Estimated by a model fitted to DFT

compound & method & remark & interface separation energy [J m⁻²] \\
\hline
body-centered cubic Ta (110) deposited on rhombohedral HgIn (10$\bar{1}$4) & surrogate r2SCAN+rVV10 & - & 2.64 \\
Mn5Si3-type Ti$_{5}$Si$_{3}$ (10$\bar{1}$1) deposited on tetragonal ScVO$_{4}$ (100) & surrogate r2SCAN+rVV10 & this method failed a lab check: work of separation & 2.53 \\
Pm-3m AuZn(111) on P6/mmm HfB2(10-11) & surrogate r2SCAN+rVV10 & - & 2.59 \\
cubic Nb$_{3}$Al$_{2}$C (100) deposited on scheelite ZrGeO$_{4}$ (001) & surrogate r2SCAN+rVV10 & this method failed a lab check: work of separation & 2.23 \\